Calculated results with some random noise added

[approximate r2SCAN] orthorhombic N₂OSi₂, Ca hopping between interstitial positions, q = +2: migration barrier (along [0 0 1]) = 1.6 eV